BaNb4In3Ag3Te (No. 63) was studied in ML-r²SCAN (remark: probably metallic, and in good metals electrons carry most of the heat), where its minimum lattice thermal conductivity κ_min equals 0.57 W/m·K.
ScCl3 (No. 63) was studied in ML-r2SCAN+rVV10, where its minimum lattice thermal conductivity κ_min equals 0.51 W/m·K.
BaIr2SnGe (No. 107) was studied in ML-r²SCAN (remark: probably metallic, and in good metals electrons carry most of the heat), where its minimum lattice thermal conductivity κ_min equals 0.55 W/m·K.
GeV2O4F2 (No. 62) was studied in ML-r2SCAN+U, where its minimum lattice thermal conductivity κ_min equals 1.6 W/m·K.
Within ML-r2SCAN+U, Rb3SrNi2Se8 (No. 227) (remark: probably metallic, and in good metals electrons carry most of the heat) is found to have a minimum lattice thermal conductivity κ_min of 0.36 W/m·K.
Ca2YSn9 (No. 123) was studied in ML-r²SCAN (remark: probably metallic, and in good metals electrons carry most of the heat), where its minimum lattice thermal conductivity κ_min equals 0.47 W/m·K.
Within ML-r²SCAN, Y4GeN3 (No. 194) (remark: probably metallic, and in good metals electrons carry most of the heat) is found to have a minimum lattice thermal conductivity κ_min of 1.2 W/m·K.
Within ML-r2SCAN+rVV10, C8H12O2S (P21) is found to have a minimum lattice thermal conductivity κ_min of 1.1 W/m·K.
Within ML-r²SCAN, V10Ni9Pd6Ru15 (No. 217) (remark: probably metallic, and in good metals electrons carry most of the heat) is found to have a minimum lattice thermal conductivity κ_min of 1.2 W/m·K.
Ni3SnO5 (Pca21) was studied in ML-r2SCAN+U, where its minimum lattice thermal conductivity κ_min equals 1.6 W/m·K.
Within ML-r²SCAN, Ta4Fe2In (No. 227) (remark: probably metallic, and in good metals electrons carry most of the heat) is found to have a minimum lattice thermal conductivity κ_min of 0.78 W/m·K.
Within ML-r²SCAN, Sr2Pd2Ag3 (C2/m) (remark: probably metallic, and in good metals electrons carry most of the heat) is found to have a minimum lattice thermal conductivity κ_min of 0.48 W/m·K.